ML-r2SCAN+rVV10 and r2SCAN predicts that I4 K12 Te9 Th3 (Pnma, No. 62) has a strongest infrared line of 120 cm-1.